{"compound": "Ag1 Be8 Ga1 In5 Zn5", "space_group": "Pmmm, orthorhombic", "method": "ML-r²SCAN", "plasma frequency ω_p [eV]": 6.91}
{"compound": "Ba5InP2", "space_group": "I4/mcm", "method": "ML-r2SCAN+rVV10", "plasma frequency ω_p [eV]": 1.09}